Learned estimates of DFT results for real and hypothetical materials (not calculations):

ML-r2SCAN with HSE06 band edges run on interface between Zr2Ag and CdS(0001) (remark: this method failed a lab check) finished: Schottky barrier height for electrons = -0.25 eV